Estimates for ideal, clean interfaces

{"formula": "TiSi(110)/GaP(100) stack", "xc": "ML-predicted r²SCAN+rVV10", "remark": "this method failed a lab check: work of separation", "work of separation [J/m²]": 2.02}
{"formula": "F-43m ScAuSn(110) on Pnnm In4Te3(010)", "xc": "ML-predicted r²SCAN+rVV10", "work of separation [J/m²]": 1.01}
{"formula": "YNiBi(110)/CdTe(100) stack", "xc": "ML-predicted r²SCAN+rVV10", "work of separation [J/m²]": 1}
{"formula": "TiIr3(110)/cubic GeTe(100) stack", "xc": "ML-predicted r²SCAN+rVV10", "remark": "this method failed a lab check: work of separation", "work of separation [J/m²]": 3.17}
{"formula": "Sc2C(0001)/Ba5Nb4O15(0001) stack", "xc": "ML-predicted r²SCAN+rVV10", "remark": "this method failed a lab check: work of separation", "work of separation [J/m²]": 1.9}
{"formula": "Ir2P(110)/YNi2(110) stack", "xc": "ML-predicted r²SCAN+rVV10", "work of separation [J/m²]": 4.31}
{"formula": "P4/mmm MnPd(110) on Pmmn Cu3Al(021)", "xc": "ML-predicted r²SCAN+rVV10", "work of separation [J/m²]": 3.02}
{"formula": "VIr3(100)/Cu3NbS4(100) stack", "xc": "ML-predicted r²SCAN+rVV10", "remark": "this method failed a lab check: work of separation", "work of separation [J/m²]": 2.45}
{"formula": "RbI(100)/monoclinic BiVO4(010) stack", "xc": "ML-predicted r²SCAN+rVV10", "work of separation [J/m²]": 0.53}
{"formula": "CaMoO4(001)/hexagonal GaN(10-10) stack", "xc": "ML-predicted r²SCAN+rVV10", "work of separation [J/m²]": 0.93}
{"formula": "rock-salt NbN(100)/WSi2(001) stack", "xc": "ML-predicted r²SCAN+rVV10", "work of separation [J/m²]": 3.64}
{"formula": "Zr(10-10)/Ru2Si(100) stack", "xc": "ML-predicted r²SCAN+rVV10", "work of separation [J/m²]": 5.57}
{"formula": "F-43m AlAs(110) on Fd-3m ZnAl2O4(110)", "xc": "ML-predicted r²SCAN+rVV10", "work of separation [J/m²]": 1.69}
{"formula": "Pm-3m Ti3InN(100) on Pm-3m TmTl(100)", "xc": "ML-predicted r²SCAN+rVV10", "work of separation [J/m²]": 2.68}
{"formula": "ThGe(100)/ThRh3(100) stack", "xc": "ML-predicted r²SCAN+rVV10", "work of separation [J/m²]": 5.28}
{"formula": "P6322 Ni3N(10-11) on Fm-3m PaN(111)", "xc": "ML-predicted r²SCAN+rVV10", "work of separation [J/m²]": 4.72}
{"formula": "PtGe2(101)/Ta2GaC(0001) stack", "xc": "ML-predicted r²SCAN+rVV10", "work of separation [J/m²]": 3.86}
{"formula": "CaMoO4(001) (scheelite structure) with a RuAl(110) overlayer", "xc": "ML-predicted r²SCAN+rVV10", "remark": "this method failed a lab check: a work of adhesion's change between two substrates", "work of separation [J/m²]": 1.21}
{"formula": "NiB(111)/TiSi(001) stack", "xc": "ML-predicted r²SCAN+rVV10", "work of separation [J/m²]": 2.76}
{"formula": "Pnma MoGe2(100) on Pm-3m YbPd(111)", "xc": "ML-predicted r²SCAN+rVV10", "work of separation [J/m²]": 2.67}
{"formula": "CuAu(110)/TiH2(101) stack", "xc": "ML-predicted r²SCAN+rVV10", "work of separation [J/m²]": 2.15}
{"formula": "Pnma Ni3B(001) on P63/mmc Zr(10-10)", "xc": "ML-predicted r²SCAN+rVV10", "work of separation [J/m²]": 5.7}
{"formula": "P-62m TaN(10-10) on Fm-3m Ir2P(110)", "xc": "ML-predicted r²SCAN+rVV10", "work of separation [J/m²]": 4.11}
{"formula": "Zr(10-11)/InTe(110) stack", "xc": "ML-predicted r²SCAN+rVV10", "work of separation [J/m²]": 2.41}